Estimated by a model fitted to DFT

formula & functional & remark & work of separation [J/m²] \\
\hline
Sc (0001) in contact with Sr-ended SrMoO$_3$ (001) & ML-r2SCAN+rVV10 & this method has passed no lab check, and failed one on pairs that react & 1.9 \\